# A fitted model's guesses (not calculations)

With ML-r2SCAN+rVV10 with HSE06 band edges, we obtain for RuAl2(101) [Fddd] on top of Si(100) [Fd-3m], lattice match 4 a valence band lineup (RuAl2 measured from Si) of 0.67 eV. Calculations on NaZnHP2O7 in P-1 with ML-r2SCAN yield an ε∞ of 2.63. Calculations on BaMn2SnF12 in P312 with ML-HSE06 yield an ε∞ of 2.19. Calculations on a bilayer of ZnP2O4 with ML-r2SCAN+rVV10 (remark: this method failed a lab check) yield an ideal work of separation of 0.321 J/m^2. With ML-r2SCAN+rVV10 with HSE06 band edges, we obtain for a NiSb(0001) [P63/mmc]/Zn2SnO4(010) [Imma] [spinel (110)] Schottky contact (remark: this method failed a lab check) a Schottky barrier Φn of 0.34 eV. Calculations on crystalline Ta3YN4 on HfO2 with ML-r2SCAN (remark: a learned potential made the glass) yield an unrelaxed interfacial separation energy per unit area of 1.83 J/m^2. With ML-r2SCAN, we obtain for NiAuGe in Pnma a plasma frequency of 4.82 eV. With ML-r2SCAN, we obtain for the neutral vacancy in Ta in R-3m (Ta-rich conditions) a defect formation energy of 3.27 eV. Calculations on U2Ru3Si5 in C2/c with ML-r2SCAN yield an electron-phonon resistivity at 300 K of 172 μΩ-cm. With an ML model of the study of a defect (r2SCAN+rVV10, against HSE06's band edges), we obtain for interstitial S in AgSbSe in Pnma (remark: further charges may be stable) an E_form (mid-gap Fermi level, growth conditions favoring the defect) of 1.38 eV. With ML-HSEsol, we obtain for SrDyAlO4 in I4mm a formation energy from the elements of -3.43 eV/atom. Calculations on AlHSiO4 in P2/m with ML-r2SCAN+rVV10 yield a predicted band-gap energy of 6.76 eV.